To the reader: each result here is what a machine-learned model estimates the named functional would give, not a calculation or measurement. Some random noise has been added.

For Sn at a site normally held by Si as a nearest neighbour of C occupying one O site in hafnon, HfSiO4, estimated HSE06 gives the neutral binding energy (referenced to the two isolated neutral defects, positive if pairing is favoured) as 0.6 eV.
The short answer is that the estimated HSE06 binding energy (neutral pair relative to its separate neutral parts, positive if bound) for the nearest-neighbour pair of substitutional Pt on the Si site and one F atom in an interstitial position in hafnon, HfSiO4 is 2.6 eV.
System: a defect pair in bixbyite In2O3 with an extra Fe atom between lattice sites next to one H atom in an interstitial position; functional: estimated HSE06; pair stabilization energy (energy saved by combining two neutral defects into a neutral complex): 0.27 eV.
The neutral binding energy (referenced to the two isolated neutral defects, positive if pairing is favoured) obtained with estimated HSE06 for the 1NN complex of the C-on-S substitution with Nb substituting for W in bulk 2H-WS2 is 0.3 eV.
The estimated HSE06 data give the pair stabilization energy (energy saved by combining two neutral defects into a neutral complex) for the first-neighbour pair formed by Pt at an interstitial site and one N atom in an interstitial position in CeO2 as 3.17 eV.
The estimated HSE06 number for the binding energy of a pair of adjacent defects in monolayer MoTe2 comprising the O_Mo substitutional defect and Se on the Mo sublattice (remark: all defects neutral) is 0.9 eV.
Estimated HSE06 predicts the neutral complex binding energy for the Ti interstitial and an interstitial Ni atom on neighbouring sites in zinc-blende GaSb to be 0.8 eV.
Going by estimated HSE06, the binding energy (neutral pair relative to its separate neutral parts, positive if bound) for Cr at an interstitial site immediately neighbouring substitutional Si on the As site in zinc-blende GaAs should be 1.4 eV.
We report the estimated HSE06 binding energy (drop in energy from two distant neutral defects to one neutral pair) for bulk 2H-WS2 containing Te substituting for S and the Na_i defect as nearest neighbours as 0.6 eV.
Within the estimated HSE06 approximation, the neutral binding energy (referenced to the two isolated neutral defects, positive if pairing is favoured) for a complex of the La-on-W substitution and Se occupying one S site at nearest-neighbour separation in monolayer WS2 takes the value about 0.25 eV.
